Predictions of a model fitted to DFT for known or invented materials.

Calculations on melt-quenched amorphous Ge24Te25Se51 with ML-hybrid DFT (HSE06) (remark: a learned potential made the glass) yield a predicted band gap (tail states excluded) of 1.91 eV.